Estimates, from a fitted model

Table. ML-estimated incompressibility [gigapascals].
Hf2N [P63/mmc] | 189
cubic Laves phase CeOs2 | 195
Ba9Sb5 | 29.1
Rh4Y5 | 91
BiLuO3 | 87
As3PTaZn3 | 64
Ti0.8118Au0.0082Nb0.272Ga0.908 | 132
AsCo9 | 167
Ba0.8La0.2FeO2.833 | 138
Sc4Si4Tb3 | 81
ErIr2P2 | 192
Hf0.8Zr0.2C | 236
ErHgNbZr | 95
CLi3MnO7P | 69
Cu3Fe4LaS12 | 83
CrLa6Se12Sm | 70
Sr2Ca8Pb3Se16 | 46.3
Co0.1Fe0.9HS2 | 39.9
Sr3Eu3Si7Pd3O19 | 95
Ho2S4Sr | 69
Nb5P3 | 209
ErGe2Rh2Si | 151
B13O2 | 235
Cr2GeO4 | 133
Mg0.9Pd0.1 | 42.8
LuCo2O4 | 187
Ir0.5Co0.5O2 | 213
CoFeO2 | 164
orthorhombic Al0.6Fe0.4O2H [Pmn21] | 152
As12Os4Y | 146
Dy2SrAl1.95Ga0.05O7 | 181
cubic rubidium hexabromoplatinate (Rb2PtBr6) [Fm-3m] | 13.8